Predictions of a model fitted to DFT for possibly hypothetical materials (not calculations):

With ML-r²SCAN+rVV10, we obtain for amorphous Si–Lu–B–O–N (19.2 at.% Si, 13.4 at.% Lu, 9.2 at.% B, 30.3 at.% O and 28 at.% N) (remark: a learned potential made the glass) a per-atom formation energy of -2.2 eV atom⁻¹.

With ML-RPBE, we obtain for the (001) surface of Ni2Sn5 (P4/nmm) an OOH adsorption energy using the revised PBE functional of Hammer, Hansen and Nørskov of 3.8 eV.

With ML-r²SCAN, we obtain for a (11-20)-oriented Mn1 N1 Tc1 surface (P63mc, hexagonal) a work function of 4.2 eV.

Calculations on Mo_B in B4 C1 (Cm, monoclinic) with an ML model of the study of a defect (r²SCAN, against HSE06's band edges) (remark: further charges may be stable) yield an E_f(defect) at E_F = (E_V + E_C)/2 for the most favorable chemical potentials of 6.0 eV.

Calculations on cubic silicon(100) deposited on orthorhombic Ba2ZnAs2(010), coincidence cell 3 with ML-r²SCAN+rVV10 with HSE06 band edges yield a VBO (Si relative to Ba2ZnAs2) of 0.2 eV.

With ML-r²SCAN+rVV10, we obtain for ordered Zn0.125Cd0.875Ga2SiN4 (P-1, triclinic) a ΔH_f of -0.7 eV atom⁻¹.

With ML-r²SCAN, we obtain for a (100)-oriented Hf1 Ho1 Ru2 Si1 surface (Cmcm, orthorhombic) a work function of 3.9 eV.

With ML-HSE, we obtain for Au1 Ca1 La1 S3 (P-1, triclinic) an estimated E_g of 1.9 eV.

With ML-r²SCAN, we obtain for Be4 Ir1 O7 (F-43m, cubic) a free-carrier plasma frequency of 1.2 eV.

Calculations on amorphous Si87Bi13 oxide with ML-r²SCAN+rVV10 (remark: a learned potential made the glass) yield a dens. of 3.0 g cm⁻³.

With ML-r²SCAN, we obtain for CaSi on InP(110) an interfacial energy of -0.5 J/m².

Calculations on amorphous AsSeS (atomic ratio As:Se:S = 12:58:30) with ML-r²SCAN with HSE06's shift (remark: a learned potential made the glass; this method failed a lab check) yield an estimated Tauc optical gap of 1.7 eV.